Machine-learning estimates (not calculations)

At the ML-r²SCAN level, AuHf4Fe5 (P4/mmm) shows a reflectance (λ = 450 nm) of 48.3 %. At the ML-HSE level, O₅SeTi (#15) shows a birefringence Δn of 0.275.